Approximate values from a learned model for known or invented materials (not calculations).

Calculations on a-SiO2-La2O3-BaO (molar ratio 77.1:20.5:2.4) with ML-r2SCAN with HSE06's shift (remark: a learned potential made the glass; this method failed a lab check) yield an estimated Tauc band gap of 6.5 eV.

With ML-r2SCAN with HSE06's shift, we obtain for amorphous Al38Ta36Li26 oxide (remark: a learned potential made the glass; this method failed a lab check) an estimated Tauc band gap of 5.0 eV.

With ML-r2SCAN with HSE06's shift, we obtain for a-Te46Ge27Sb19As8 (remark: a learned potential made the glass; this method failed a lab check) an estimated Tauc band gap of 0.5 eV.

With ML-r2SCAN with HSE06's shift, we obtain for a-SiO2-B2O3-HfO2-ZrO2 (molar ratio 59.8:14.9:20.7:4.6) (remark: a learned potential made the glass; this method failed a lab check) an estimated Tauc band gap of 6.2 eV.